These calculated values have been blurred a little, so none is exact

With approximate HSE06, we obtain for a nearest-neighbor pair of a Ge vacancy and Sb on the Ge site in α-Ge a thermodynamic -1/-2 level above the valence band of 0.78 eV.

With approximate HSE06, we obtain for Li on Ga's site next to P on N's site in wurtzite GaN [P63mc] (remark: Li_Ga–P_N can rearrange into a lower defect) a thermodynamic charge transition level (-1/-2) from the valence band of 1.89 eV.

With approximate HSE06, we obtain for a single H interstitial adjacent to N at a site normally held by O in sapphire (Al2O3) (remark: N_O–H_i(+4) may not be converged; the host may rearrange around N_O–H_i(+4)) a transition level above valence band (+4/+2) of 0.42 eV.

With approximate HSE06, we obtain for the Cl_Se-O_Se complex in bulk 2H-WSe2 a transition level for +1/0 relative to the VBM of 1.06 eV.

Calculations on C replacing an O atom in bixbyite In2O3 [Ia-3] with approximate HSE06 (remark: the host may rearrange around C_O(+4)) yield a location of ε(+4/+2) above the valence band edge of 1.93 eV.

With approximate HSE06, we obtain for a nearest-neighbor pair of hafnium at an aluminum site and a Ca_La substitution in rhombohedral LaAlO3 an energy of the +1/0 transition above the valence band top of 0.43 eV.

Calculations on a vacancy left by a missing C atom paired with a single Ge atom replacing Si at nearest-neighbour distance in 4H-SiC [P63mc] with approximate HSE06 yield a position of the +1/0 level above the VBM of 1.42 eV.

Calculations on sulfur substituting for oxygen paired with tungsten in place of one hafnium atom in monoclinic HfO2 [P21/c] with approximate HSE06 (remark: a level of S_O–W_Hf may be missing) yield a thermodynamic +2/+1 level above the valence band of 2.94 eV.

With approximate HSE06, we obtain for the Ga vacancy in cubic GaP (remark: v_Ga can rearrange into a lower defect) a -1/-2 level, VBM-referenced of 0.91 eV.

With approximate HSE06, we obtain for O vacancy in rock-salt MgO a +1/0 level relative to the VBM of 3.45 eV.

Calculations on a vacancy on the Mo site in molybdenite (MoS2) [P63/mmc] with approximate HSE06 (remark: v_Mo(-3) may not be converged) yield a ε(-2/-3) referenced to the valence band edge of 1.21 eV.

Calculations on Be on B's site next to Be on B's site in hexagonal BN with approximate HSE06 yield a ε(-1/-2) − E_V of 2.48 eV.